Estimates for ideal, clean interfaces

At the estimated r²SCAN+rVV10 level, Pnma Sr2Ge(100) on R-3 NiTiO3(10-11) shows an interfacial work of separation of 1.9 J m⁻².

According to estimated r²SCAN+rVV10, Cr(110) on top of CaO2H2(0001) (remark: this method failed a lab check: work of separation) has an interfacial work of separation of 0.5 J m⁻².

At the estimated r²SCAN+rVV10 level, Hf2Te(100) on top of NbB2(11-20) shows an interfacial work of separation of 2.6 J m⁻².

At the estimated r²SCAN+rVV10 level, Fm-3m ScSb(100) on Fm-3m ZrN(100) shows an interfacial work of separation of 1.3 J m⁻².

At the estimated r²SCAN+rVV10 level, P63/mmc V2GaC(0001) on Fm-3m Rb2Se(111) (remark: this method failed a lab check: work of separation) shows an interfacial work of separation of 0.5 J m⁻².

At the estimated r²SCAN+rVV10 level, Ni(100) on top of TaTe2(20-1) shows an interfacial work of separation of 1.8 J m⁻².

According to estimated r²SCAN+rVV10, PrHg(110) on top of Y4C5(010) has an interfacial work of separation of 2.1 J m⁻².

According to estimated r²SCAN+rVV10, YRh2(111) on top of BaAgP(0001) (remark: this method failed a lab check: work of separation) has an interfacial work of separation of 1.5 J m⁻².

According to estimated r²SCAN+rVV10, K3Sb(0001) on top of Ba2CaWO6(101) has an interfacial work of separation of 1.2 J m⁻².

At the estimated r²SCAN+rVV10 level, SrSn(111) on top of TcP3(100) (remark: this method failed a lab check: work of separation) shows an interfacial work of separation of 1.4 J m⁻².

According to estimated r²SCAN+rVV10, Ti3SiC2(0001) on top of hexagonal CdS(10-10) (remark: this method failed a lab check: work of separation) has an interfacial work of separation of 2.6 J m⁻².

At the estimated r²SCAN+rVV10 level, In(101) on top of AuSn4(001) shows an interfacial work of separation of 1 J m⁻².

According to estimated r²SCAN+rVV10, DyH2(110) on top of Cu3Au(100) has an interfacial work of separation of 2.1 J m⁻².

At the estimated r²SCAN+rVV10 level, SrNbO3(100) on top of V(110) shows an interfacial work of separation of 2.9 J m⁻².

According to estimated r²SCAN+rVV10, Ni3N(0001) on top of VIr3(111) has an interfacial work of separation of 5.5 J m⁻².

According to estimated r²SCAN+rVV10, Au(100) on top of K2Pt(111) (remark: this method failed a lab check: work of separation) has an interfacial work of separation of 1.1 J m⁻².